Calculated results with some random noise added

[approximate HSE06 hybrid DFT] wurtzite AlN in P63mc, As on N's site (remark: As_N can rearrange into a lower defect): trap level Et − Ev (+1/0) = 1.32 eV
[approximate HSE06 hybrid DFT] θ-alumina, oxygen monovacancy neighboring fluorine on the oxygen site (V_O–F_O) (remark: at or just beyond a band edge in HSE06): trap level Et − Ev (-1/-2) = 7.16 eV
[approximate HSE06 hybrid DFT] HZO (HfZrO4) in Pc, silicon on the hafnium site (Si_Hf), ordered arrangement of the alloy atoms (remark: some electrons of Si_Hf(-2) may be the host's own): trap level Et − Ev (-1/-2) = 5.04 eV
[approximate HSE06 hybrid DFT] monoclinic hafnium oxide in P2_1/c, scandium on the hafnium site neighboring indium on the hafnium site (Sc_Hf–In_Hf): trap level Et − Ev (-1/-2) = 0.54 eV
[approximate HSE06 hybrid DFT] gallium nitride (GaN), calcium on the gallium site neighboring aluminum on the gallium site (Ca_Ga–Al_Ga): trap level Et − Ev (+1/0) = 0.51 eV
[approximate HSE06 hybrid DFT] 4H-silicon carbide, interstitial hydrogen atom neighboring boron on the carbon site (H_i–B_C): trap level Et − Ev (0/-2) = 2.69 eV
[approximate HSE06 hybrid DFT] gallium arsenide (GaAs), oxygen on the arsenic site neighboring a gallium antisite on the arsenic site (O_As–Ga_As): trap level Et − Ev (0/-1) = 0.27 eV
[approximate HSE06 hybrid DFT] monoclinic zirconia in P2_1/c, zirconium monovacancy neighboring germanium on the zirconium site (V_Zr–Ge_Zr) (remark: Ge_Zr–v_Zr(-4) may not be converged; Ge_Zr–v_Zr(-6) may not be converged): trap level Et − Ev (-4/-6) = 4.16 eV